Neural-network predictions for known or invented materials (not first-principles results).

We ran ML-r2SCAN on the (213) surface plane of tetragonal TaSbNi$_{2}$ in I4/mmm and found that its surface energy γ is 0.9 J/m2.
We ran ML-PBEsol on monoclinic Be$_{6}$Co$_{6}$B$_{3}$Ir$_{4}$ in P2$_{1}$/c and found that its enthalpy of formation is -0.4 eV atom⁻¹.
We ran ML-r2SCAN on tetragonal AgHg$_{2}$BSe$_{4}$ in I$\bar{4}$ (remark: without LO-TO splitting) and found that its top zone-centre optical mode is 529 cm⁻¹.
We ran ML-HSE06 on a learned potential's paths on Se diffusing interstitially in tetragonal Ba$_{2}$ZrSe$_{4}$ in I4/mmm (path: the easiest) and found that its migration barrier E$_{m}$ is 0.4 eV.
We ran ML-r2SCAN+U on VO(NO3)2 in I4/mcm and found that its hole effective mass is 9 m_e.
We ran ML-r2SCAN+rVV10 on a-(TiO$_{2}$)$_{0.53}$(SiO$_{2}$)$_{0.34}$(HfO$_{2}$)$_{0.13}$ (remark: a learned potential made the glass) and found that its volumetric mass density is 4.0 g/cc.
When monoclinic Ta$_{3}$O$_{7}$(OH) in P2$_{1}$/m is calculated with ML-r2SCAN+rVV10 (remark: without LO-TO splitting), the top zone-centre optical mode is 3579 cm⁻¹.
We ran ML-PBEsol on cubic MgW$_{31}$ in Fm$\bar{3}$m and found that its estimated energy band gap is 0.0 eV.